Estimated by a model fitted to DFT

ML-estimated r2SCAN+rVV10 run on R-3m Bi(0001) on 4H SiC(10-10) (remark: this method failed a lab check: work of separation) finished: work of separation = 1.23 J/m²
ML-estimated r2SCAN+rVV10 run on cubic lanthanum tristannide (100) grown on hexagonal copper(II) sulfide (0001) finished: work of separation = 2.07 J/m²